Estimates from a network trained on simulations (not first-principles results):

With ML-r2SCAN+rVV10, we obtain for P63/mmc Tm(0001) on Pnnm CrB4(100) (remark: this method failed a lab check) a work of interfacial separation of 4.67 J/m^2.